Machine-learning estimates, not calculations

Crystal & Method & Remark & Result \\
\hline
Pm-3m SmRh(110) on I4/mmm TiAl3(112) & ML-predicted r²SCAN+rVV10 & - & separation work 2.9 J m-2 \\
Pd (001) coating on PdCoO$_2$ (01$\bar{1}$1) & ML-predicted r²SCAN+rVV10 & this method has passed no lab check, and failed one on pairs that react & ideal work of separation (W$_{sep}$) 2.11 J m-2 \\
HgIn (11$\bar{2}$0) (R$\bar{3}$m) on top of Li$_2$PdO$_2$ (001) (Immm) & ML-predicted r²SCAN+rVV10 & this method failed a lab check: work of separation & separation work 0.53 J m-2 \\
BaNbO$_3$ (100) (Pm$\bar{3}$m) on top of SrTiO$_3$ (100) (Pm$\bar{3}$m) & ML-predicted r²SCAN+rVV10 & this method failed a lab check: work of separation & separation work 2.96 J m-2 \\
P63mc ZnO(0001)A on P63mc GaN(0001)B & ML-predicted r²SCAN+rVV10 & - & separation work 5.17 J m-2 \\
Ag$_2$MoO$_4$ (111) (Fd$\bar{3}$m) on top of MgAl$_2$C$_2$ (0001) (P$\bar{3}$m1) & ML-predicted r²SCAN+rVV10 & - & separation work 1.31 J m-2 \\
Nb$_2$AlC (10$\bar{1}$0) (P6$_3$/mmc) on top of Li (110) (Im$\bar{3}$m) & ML-predicted r²SCAN+rVV10 & - & separation work 1.6 J m-2 \\
Pm-3m TbMg(111) on P42/mnm MgF2(101) & ML-predicted r²SCAN+rVV10 & this method failed a lab check: work of separation & separation work 1.11 J m-2 \\
TbHg (100) (Pm$\bar{3}$m) on top of ZrO$_2$ (110) (Fm$\bar{3}$m) & ML-predicted r²SCAN+rVV10 & this method failed a lab check: work of separation & separation work 2.12 J m-2 \\
Mo (110) coating on GaPO$_4$ (01$\bar{1}$2) & ML-predicted r²SCAN+rVV10 & this method failed a lab check: a work of adhesion's change between two substrates & ideal work of separation (W$_{sep}$) 1.77 J m-2 \\
Cu (110) (Fm$\bar{3}$m) on top of FeRh (100) (Pm$\bar{3}$m) & ML-predicted r²SCAN+rVV10 & - & separation work 3.48 J m-2 \\
Fddd Ag2SO4(001) on Immm CsS(010) & ML-predicted r²SCAN+rVV10 & - & separation work 0.75 J m-2 \\